These calculated values have been blurred a little, so none is exact.

Q: What is the approximate r2SCAN rigid work of separation for an Ag3Zr gate on a-HfO2 (remark: a learned potential made the glass)? A: about 1.6 J m⁻².
For a Ru (20-23) grain boundary with C at interstitial site 3, substitutional S at the loose site and a vacancy at the tight site, the approximate r2SCAN (Ansatz, on a learned potential's structure, mesh ang: 32) E_seg per defect is -1.79 eV.
At the approximate r2SCAN (Ansatz, on VASP's structure) level, the segregation energy E_seg from the bulk for Si-site Ga at the junction of amorphous Ti0.50(Si,Ge)0.50 with Si0.5Ge0.5 (sample no. 3, layer 2, site no. 2, local environment: 2 Ge, 2 Si) is about -0.45 eV.
For interstitial platinum (Pt_i) diffusion in bixbyite indium oxide (doubly positive) (remark: r2SCAN's barrier changed by +0.32 eV from the smaller supercell to the larger, so it may not be converged in the cell's size), the barrier to long-range migration in three dimensions at the approximate r2SCAN level of theory is about 1.3 eV.
Based on approximate HSE06, the binding energy Eb (EF = Ev + Eg/2, positive = bound) for a beryllium dopant on a silicon site neighboring a vanadium dopant on a silicon site in 4H-silicon carbide is estimated at 0.77 eV.
